Rough figures, taken from calculations and perturbed at random.

Applied to calcium on the yttrium site adjacent to germanium on the yttrium site in bixbyite Y2O3, approximate DFT-HSE06 gives the transition level above valence band (+1/0) as 0.7 eV.
The approximate DFT-r2SCAN prediction for the transition level above valence band (0/-1) of magnesium on the scandium site adjacent to an oxygen vacancy in C-type Sc2O3 is 3.8 eV.
For the transition level above valence band (+3/+2) for magnesium on the aluminum site adjacent to nitrogen on the oxygen site in alpha-Al2O3, the approximate DFT-HSE06 value is 1.4 eV.
What does approximate DFT-HSE06 give for the transition level above valence band (-1/-2) of Lu on Hf's site next to W on Hf's site in monoclinic HfO2 (P21/c)? about 5.4 eV.
Checked the approximate PBE0 transition level above valence band (+2/+1) for silicon on the gallium site adjacent to a fluorine interstitial in InGaZnO4 (P2/m, compositionally ordered alloy) (remark: Si_Ga–F_i(+2) can rearrange into a lower defect; Si_Ga–F_i can rearrange into a lower defect; the host may rearrange around Si_Ga–F_i(+2)) and got about 0.96 eV.
The transition level above valence band (-1/-3) for Ga on In's site next to a vacancy of In in bixbyite In2O3 (Ia-3), according to approximate DFT-r2SCAN, is about 1.3 eV.
In the approximate DFT-HSE06 description of Al on Hf's site next to Si on Hf's site in HfZrO4 (Pc, an ordered alloy), the transition level above valence band (0/-1) is about 1.2 eV.
The transition level above valence band (0/-1) for C on N's site next to Mn on Ga's site in wurtzite GaN (P63mc), according to approximate DFT-r2SCAN, is 1.79 eV.
With the approximate PBE0 functional, the transition level above valence band (-3/-5) for a hafnium vacancy adjacent to a hydrogen interstitial in HfO2 (Pca2_1) (remark: v_Hf–H_i(-5) may not be converged) works out to 5.50 eV.
We consider carbon on the oxygen site adjacent to silicon on the hafnium site in monoclinic HfO2, for which the approximate DFT-r2SCAN transition level above valence band (+3/+2) is about 1.98 eV.
